Surrogate-model predictions

ScAs (100) deposited on ZrTe3 (10-1) by ML-predicted r2SCAN+rVV10 => work of separation 0.67 J/m²
Fm-3m Al(110) on P-3m1 Co2AlSi2(01-11) by ML-predicted r2SCAN+rVV10 => work of separation 2.46 J/m²
Ag (110) deposited on Ca2Al2O5 (010) by ML-predicted r2SCAN+rVV10 (remark: this method failed a lab check: work of separation) => work of separation 1.02 J/m²
Pm-3m CoAl(100) on Fm-3m NaBr(100) by ML-predicted r2SCAN+rVV10 (remark: this method failed a lab check: work of separation) => work of separation 0.99 J/m²
Pd4Se (001) deposited on ZrSe3 (101) by ML-predicted r2SCAN+rVV10 (remark: this method failed a lab check: work of separation) => work of separation 1.78 J/m²
ScF3 (100) deposited on Ge (100) by ML-predicted r2SCAN+rVV10 => work of separation 0.95 J/m²
PtSe2 (0001) deposited on hexagonal GaN (10-10) by ML-predicted r2SCAN+rVV10 (remark: this method failed a lab check: work of separation) => work of separation 0.53 J/m²
YbIn (100) deposited on HgCdTe2 (100) [zincblende (110)] by ML-predicted r2SCAN+rVV10 (remark: this method failed a lab check: work of separation) => work of separation 1.93 J/m²
Al (111) deposited on Nb4O5 (100) by ML-predicted r2SCAN+rVV10 => work of separation 2.75 J/m²
Ni (111) deposited on V (111) by ML-predicted r2SCAN+rVV10 => work of separation 4.94 J/m²
TbZn (110) deposited on Au (110) by ML-predicted r2SCAN+rVV10 => work of separation 3.09 J/m²
Pm-3m PrB6(111) on P6/mmm BaAg5(0001) by ML-predicted r2SCAN+rVV10 => work of separation 1.62 J/m²
Pt3Si (10-1) deposited on RuP2 (010) by ML-predicted r2SCAN+rVV10 (remark: this method failed a lab check: work of separation) => work of separation 2.57 J/m²
PbF2 (111) deposited on LaOBr (001) by ML-predicted r2SCAN+rVV10 => work of separation 0.25 J/m²
ScNiBi (110) deposited on InAs (110) by ML-predicted r2SCAN+rVV10 => work of separation 1.85 J/m²
Ba2NF (10-14) deposited on BeO (10-10) by ML-predicted r2SCAN+rVV10 => work of separation 0.54 J/m²
Al3Sc (111)–CdF2 (110) (fluorite structure) interface by ML-predicted r2SCAN+rVV10 (remark: this method failed a lab check: a work of adhesion's change between two substrates) => work of separation 1.54 J/m²
Mo (110)–LiAlO2 (100) (γ-LiAlO2 structure) interface by ML-predicted r2SCAN+rVV10 (remark: this method failed a lab check: a work of adhesion's change between two substrates) => work of separation 1.17 J/m²
Li (100) deposited on ScSi (001) by ML-predicted r2SCAN+rVV10 => work of separation 1.54 J/m²
NdSb (100) deposited on ScN (100) by ML-predicted r2SCAN+rVV10 (remark: this method failed a lab check: work of separation) => work of separation 0.87 J/m²
Al (110) deposited on CuAl (10-1) by ML-predicted r2SCAN+rVV10 => work of separation 2.41 J/m²
Cmce Ga(001) on F-43m GaN(110) by ML-predicted r2SCAN+rVV10 (remark: this method failed a lab check: work of separation) => work of separation 1.81 J/m²
Tb (10-10) deposited on RbH (100) by ML-predicted r2SCAN+rVV10 (remark: this method failed a lab check: work of separation) => work of separation 0.59 J/m²
Hf (0001)–TiO2 (001) (brookite structure) interface by ML-predicted r2SCAN+rVV10 (remark: this method failed a lab check: a work of adhesion's change between two substrates) => work of separation 2.9 J/m²
P21/m ZrS3(001) on R-3c Cr2O3(01-12) by ML-predicted r2SCAN+rVV10 => work of separation 0.42 J/m²
P4/nmm SrHBr(001) on Fd-3m MgAl2O4(100) by ML-predicted r2SCAN+rVV10 => work of separation 0.79 J/m²
CuGaSe2 (103) deposited on CaPdF6 (01-12) by ML-predicted r2SCAN+rVV10 => work of separation 0.8 J/m²
Pd3B (010) deposited on Ag4SiO4 (111) by ML-predicted r2SCAN+rVV10 (remark: this method failed a lab check: work of separation) => work of separation 1.61 J/m²
Co2B (110) deposited on Ti3InN (100) by ML-predicted r2SCAN+rVV10 => work of separation 4.47 J/m²
TlCl (100) deposited on Rb3AuO (110) by ML-predicted r2SCAN+rVV10 => work of separation 0.61 J/m²
TaAs2 (10-1) deposited on FeNi3 (100) by ML-predicted r2SCAN+rVV10 => work of separation 3.1 J/m²
Co2FeAl (100) deposited on KO (111) by ML-predicted r2SCAN+rVV10 (remark: this method failed a lab check: work of separation) => work of separation 0.39 J/m²